Sb(0001) coating on BaO-terminated BaZrO3(001) by ML-r2SCAN+rVV10 with HSE06 band edges -> Φ_Bn 3.1 eV
Zn(0001) coating on baddeleyite-structured HfO2(111) by ML-r2SCAN+rVV10 with HSE06 band edges -> Φ_Bn 1.5 eV